Machine-learning estimates, not calculations

At the ML-predicted HSE06 level, the interstitial Ti atom in charge state +2 in CdTe (zinc-blende) shows an activation energy for migration of 1.05 eV. At the ML-predicted r2SCAN level, Ga on N moving with a neighbouring V_N in TiN (rock-salt) shows a rate-limiting migration barrier of 3.56 eV. At the ML-r2SCAN level, migration of interstitial Zr in ZnSe [F-43m] (zinc-blende, charge +1) shows a long-range migration barrier of 1.54 eV. At the ML-predicted r2SCAN level, F on interstitial sites, q = +1 in GaP [F-43m] (zinc-blende) shows a migration enthalpy of 1.45 eV. At the ML-r2SCAN level, interstitially diffusing Y in charge state +3 in HfO2 (monoclinic) shows an activation energy for migration of 2.32 eV. According to ML-r2SCAN, cobalt migration by the interstitial mechanism in ZnS [F-43m] (zinc-blende, charge 0) has a long-range migration barrier of 0.43 eV. According to ML-estimated r2SCAN, Fe migration by the interstitial mechanism in Cu2O [Pn-3m] (cuprite, charge +2) has a long-range migration barrier of 0.54 eV. According to ML-estimated r2SCAN, Mg_Ag–V_Ag pair in Ag (fcc) has an activation energy for migration of 0.59 eV. At the ML-predicted r2SCAN level, the +1 state of Ni on interstitial sites in Si (diamond-cubic) shows a migration barrier of 0.18 eV. According to ML-estimated r2SCAN, the +1 state of As(i) in zinc-blende ZnTe has a rate-limiting migration barrier of 0.54 eV. At the ML-estimated HSE06 level, La_int carrying total charge +1 in WS2 [P63/mmc] (bulk 2H) shows a kinetic barrier to long-range diffusion of 1.36 eV. At the estimated r2SCAN level, mobile interstitial Bi in charge state +5 in hexagonal La2O3 shows an activation energy for migration of 1.67 eV. At the estimated HSE06 level, sulfur migration by the interstitial mechanism in SnO [P4/nmm] (tetragonal, charge -2) shows a kinetic barrier to long-range diffusion of 0.46 eV. At the ML-predicted r2SCAN level, interstitial Cd in the +2 charge state in cubic BN shows a migration barrier of 1.74 eV. At the estimated HSE06 level, Cl_N + V_N complex carrying total charge -1 in Si2N2O (orthorhombic) shows a kinetic barrier to long-range diffusion of 4.79 eV. According to surrogate HSE06, Si in interstitial configuration in the 0 charge state in Ge (diamond-cubic) has a kinetic barrier to long-range diffusion of 0.71 eV.